# Properties predicted by machine learning for materials that may not exist

ML-HSE06+SOC gives the In<sub>0.1875</sub>Al<sub>0.5625</sub>Ga<sub>0.25</sub>Sb/GaSb heterojunction, (110) orientation, at the in-plane lattice constant of Al<sub>0.125</sub>Ga<sub>0.875</sub>Sb (remark: this method failed a lab check) a hole barrier from In<sub>0.1875</sub>Al<sub>0.5625</sub>Ga<sub>0.25</sub>Sb into GaSb of -0.16 eV.

ML-HSE06+SOC predicts that the Si<sub>0.71875</sub>Ge<sub>0.28125</sub>/In<sub>0.4375</sub>Ga<sub>0.5625</sub>As heterojunction, (110) orientation, at the in-plane lattice constant of Ge (remark: this method failed a lab check) has a hole barrier from Si<sub>0.71875</sub>Ge<sub>0.28125</sub> into In<sub>0.4375</sub>Ga<sub>0.5625</sub>As of -0.11 eV.

ML-HSE06+SOC gives the ZnSe<sub>0.0625</sub>Te<sub>0.9375</sub>/AlSb heterojunction, (001) orientation, at the in-plane lattice constant of AlP<sub>0.1875</sub>Sb<sub>0.8125</sub> (remark: this method failed a lab check) a hole barrier from ZnSe<sub>0.0625</sub>Te<sub>0.9375</sub> into AlSb of -0.45 eV.

ML-HSE06+SOC gives the GaSb/In<sub>0.25</sub>Al<sub>0.75</sub>Sb heterojunction, (001) orientation, at the in-plane lattice constant of InAs (remark: this method failed a lab check) a hole barrier from GaSb into In<sub>0.25</sub>Al<sub>0.75</sub>Sb of 0.25 eV.

ML-HSE06+SOC gives the InP<sub>0.4375</sub>Sb<sub>0.5625</sub>/In<sub>0.625</sub>Ga<sub>0.375</sub>As<sub>0.5</sub>Sb<sub>0.5</sub> heterojunction, (110) orientation, at the in-plane lattice constant of InP (remark: this method failed a lab check) a hole barrier from InP<sub>0.4375</sub>Sb<sub>0.5625</sub> into In<sub>0.625</sub>Ga<sub>0.375</sub>As<sub>0.5</sub>Sb<sub>0.5</sub> of 0.01 eV.

ML-HSE06+SOC predicts that ZnSe0.875Te0.125/Hg0.125Zn0.875S on GaAs(110) (remark: this method failed a lab check) has a hole barrier from ZnSe<sub>0.875</sub>Te<sub>0.125</sub> into Hg<sub>0.125</sub>Zn<sub>0.875</sub>S of 0.62 eV.

ML-HSE06+SOC gives the Al<sub>0.8125</sub>Ga<sub>0.1875</sub>As<sub>0.9375</sub>P<sub>0.0625</sub>/In<sub>0.3125</sub>Al<sub>0.25</sub>Ga<sub>0.4375</sub>P heterojunction, (001) orientation, at the in-plane lattice constant of GaAs (remark: this method failed a lab check) a hole barrier from Al<sub>0.8125</sub>Ga<sub>0.1875</sub>As<sub>0.9375</sub>P<sub>0.0625</sub> into In<sub>0.3125</sub>Al<sub>0.25</sub>Ga<sub>0.4375</sub>P of 0.08 eV.

ML-HSE06+SOC predicts that In0.5625Al0.4375As/GaAs0.9375P0.0625 on GaAs(001) (remark: this method failed a lab check) has a hole barrier from In<sub>0.5625</sub>Al<sub>0.4375</sub>As into GaAs<sub>0.9375</sub>P<sub>0.0625</sub> of -0.03 eV.

ML-HSE06+SOC gives the Al<sub>0.5</sub>Ga<sub>0.5</sub>As<sub>0.125</sub>Sb<sub>0.875</sub>/Hg<sub>0.125</sub>Zn<sub>0.875</sub>S<sub>0.125</sub>Se<sub>0.875</sub> heterojunction, (001) orientation, at the in-plane lattice constant of InP (remark: this method failed a lab check) a hole barrier from Al<sub>0.5</sub>Ga<sub>0.5</sub>As<sub>0.125</sub>Sb<sub>0.875</sub> into Hg<sub>0.125</sub>Zn<sub>0.875</sub>S<sub>0.125</sub>Se<sub>0.875</sub> of 1.26 eV.

ML-HSE06+SOC gives Al0.375Ga0.625As0.6875Sb0.3125/Zn0.75Mg0.25Se on Sn(110) (remark: this method failed a lab check) a hole barrier from Al<sub>0.375</sub>Ga<sub>0.625</sub>As<sub>0.6875</sub>Sb<sub>0.3125</sub> into Zn<sub>0.75</sub>Mg<sub>0.25</sub>Se of 1.26 eV.

ML-HSE06+SOC predicts that the GaAs<sub>0.75</sub>Sb<sub>0.25</sub>/Si<sub>0.125</sub>Ge<sub>0.875</sub> heterojunction, (110) orientation, at the in-plane lattice constant of GaAs (remark: this method failed a lab check) has a hole barrier from GaAs<sub>0.75</sub>Sb<sub>0.25</sub> into Si<sub>0.125</sub>Ge<sub>0.875</sub> of -0.12 eV.

ML-HSE06+SOC predicts that the AlAs<sub>0.9375</sub>P<sub>0.0625</sub>/In<sub>0.0625</sub>Al<sub>0.6875</sub>Ga<sub>0.25</sub>As<sub>0.1875</sub>Sb<sub>0.8125</sub> heterojunction, (001) orientation, at the in-plane lattice constant of InP (remark: this method failed a lab check) has a hole barrier from AlAs<sub>0.9375</sub>P<sub>0.0625</sub> into In<sub>0.0625</sub>Al<sub>0.6875</sub>Ga<sub>0.25</sub>As<sub>0.1875</sub>Sb<sub>0.8125</sub> of -0.88 eV.

ML-HSE06+SOC gives the In<sub>0.9375</sub>Al<sub>0.0625</sub>As<sub>0.1875</sub>P<sub>0.8125</sub>/AlSb heterojunction, (001) orientation, at the in-plane lattice constant of In<sub>0.125</sub>Al<sub>0.875</sub>Sb (remark: this method failed a lab check) a hole barrier from In<sub>0.9375</sub>Al<sub>0.0625</sub>As<sub>0.1875</sub>P<sub>0.8125</sub> into AlSb of -0.26 eV.

ML-HSE06+SOC predicts that the AlAs<sub>0.625</sub>P<sub>0.375</sub>/ZnS<sub>0.5</sub>Te<sub>0.5</sub> heterojunction, (001) orientation, at the in-plane lattice constant of GaAs (remark: this method failed a lab check) has a hole barrier from AlAs<sub>0.625</sub>P<sub>0.375</sub> into ZnS<sub>0.5</sub>Te<sub>0.5</sub> of -0.22 eV.

ML-HSE06+SOC gives the GaAs/Zn<sub>0.25</sub>Cd<sub>0.5</sub>Mg<sub>0.25</sub>Se heterojunction, (001) orientation, at the in-plane lattice constant of InAs (remark: this method failed a lab check) a hole barrier from GaAs into Zn<sub>0.25</sub>Cd<sub>0.5</sub>Mg<sub>0.25</sub>Se of 1.20 eV.

ML-HSE06+SOC predicts that the In<sub>0.3125</sub>Al<sub>0.375</sub>Ga<sub>0.3125</sub>As<sub>0.25</sub>Sb<sub>0.75</sub>/In<sub>0.6875</sub>Al<sub>0.3125</sub>As<sub>0.75</sub>Sb<sub>0.25</sub> heterojunction, (001) orientation, at the in-plane lattice constant of InP (remark: this method failed a lab check) has a hole barrier from In<sub>0.3125</sub>Al<sub>0.375</sub>Ga<sub>0.3125</sub>As<sub>0.25</sub>Sb<sub>0.75</sub> into In<sub>0.6875</sub>Al<sub>0.3125</sub>As<sub>0.75</sub>Sb<sub>0.25</sub> of 0.37 eV.